Machine-learning estimates for possibly hypothetical materials (not first-principles results):

Calculations on F6 Li2 Zr1 in C2/c with ML-r2SCAN meta-GGA yield a high-frequency dielectric constant of 2.38.
Calculations on Ca1 O12 Sc2 Sn1 Ti2 Y2 in P-1 with ML-HSE06 hybrid DFT yield a high-frequency dielectric constant of 4.80.
With ML-HSE06 hybrid DFT, we obtain for Ca2MoF8 in C2/m a high-frequency dielectric constant of 2.30.
Calculations on Fe1 O6 Sb2 Y1 in P-31c with ML-HSE06 hybrid DFT yield a high-frequency dielectric constant of 4.29.
Calculations on Ag26 Se34 W7 in P2 with ML-r2SCAN meta-GGA yield an electronic dielectric permittivity εel (r2SCAN meta-GGA) of 6.77.
Calculations on Hf1 O8 Sr6 in Fm-3m with ML-r2SCAN meta-GGA yield an electronic dielectric permittivity εel (r2SCAN meta-GGA) of 3.33.
Calculations on Ge1 Si1 Te3 in C2/c with ML-r²SCAN and r²SCAN+rVV10 yield a high-frequency dielectric constant of 10.2.
With ML-r²SCANh, we obtain for Ca1 Mo1 O4 in I41/a a high-frequency dielectric constant of 3.62.
With ML-r2SCAN meta-GGA, we obtain for Al1 As1 Ga1 Te1 in P212121 an electronic dielectric permittivity εel (r2SCAN meta-GGA) of 9.2.
With ML-HSE06 hybrid DFT, we obtain for SrCaZr2O6 in Cmmm a high-frequency dielectric constant of 3.96.
Calculations on Sr2YSbO6 in Fm-3m with ML-HSE06 hybrid DFT yield a high-frequency dielectric constant of 3.54.
With ML-r2SCAN meta-GGA, we obtain for Ga1 P1 Te1 Zn1 in Pmn21 an electronic dielectric permittivity εel (r2SCAN meta-GGA) of 9.1.